Surrogate-model predictions

crystal & theory & interface separation energy [J m-2] \\
\hline
cubic PbTe(111) on a rhombohedral NaHF2(11-20) substrate & ML-estimated r²SCAN+rVV10 & 0.23 \\